Estimates, from a fitted model

Columns: ML-estimated lattice thermal conductivity [W/(m K)]; ML-estimated formation energy [eV atom⁻¹]; ML-estimated thermal conductivity [W/(m K)]; ML-estimated volume per atom [Å^3]
Sn2SSe: 0.93, -0.49, 1.18, 25
EuCs2Sb2: 0.50, -0.83, 0.78, 45
GaSiTe3: 1.46, -0.30, 1.06, 30
K2CdSiTe4: 0.63, -0.73, 0.68, 33
Mn2Re4C13O12: 4.61, -0.69, 4.99, 15.9
Ca3AlAs3: 1.92, -1.17, 1.94, 25
Nb0.765Ta0.085RhAs: 3.70, -0.64, 3.33, 15.4
FeSn0.38Sb2Te0.62: 1.51, -0.15, 1.52, 23
tetragonal dipotassium diselenide (KSe) (I4/mcm, No. 140): 0.77, -1.10, 1.12, 35
BeIn2S4: 4.28, -0.87, 3.09, 21
SrZnGeSe4 (Fdd2): 0.94, -1.06, 1.00, 27
orthorhombic SmOs2B2 (Fddd, No. 70): 12.0, -0.46, 18.3, 14.5
ZrCo0.94Ir0.06Sb: 11.3, -0.80, 13.7, 18.6
NbInFe: 6.6, -0.08, 6.4, 16.7
Ag2HgSnTe4: 0.51, -0.15, 0.80, 32
Ba3Ga3As5: 1.23, -0.90, 1.56, 28
Ga3AgTeS4: 1.65, -0.73, 0.89, 23
Eu0.14Ca0.86Co1.87As2: 4.60, -0.63, 12.6, 17.0
CsFe4Sb12: 2.00, -0.13, 1.84, 24
BaNaBS3: 0.86, -1.46, 1.17, 24
ReGe0.05Se0.95S: 15.0, -0.54, 9.3, 18.8
Pr0.9Fe3.9Ni0.1Sb12: 1.24, -0.21, 1.51, 22
TiSe0.04S1.96: 2.07, -1.43, 4.92, 19.3
EuGa4C2: 4.10, -0.20, 4.98, 15.7
Sr0.92Ir3.2Sb12.04Rh0.8: 2.10, -0.41, 2.22, 24
tetragonal Os0.75Ni2.25P (I-4, No. 82): 2.80, -0.39, 5.2, 11.6
Ce0.91Fe4Sb10.773P1.197: 1.75, -0.27, 2.11, 21
MnPPd1.06Pt3.94: 2.51, -0.46, 17.9, 14.8
K6Ba3Ag3Sb5: 0.73, -0.65, 0.79, 37
LaTbTe: 3.39, -1.19, 6.6, 31
MnCuN: 8.6, -0.18, 7.1, 11.5
NaGdWSe3S: 1.57, -1.26, 1.17, 24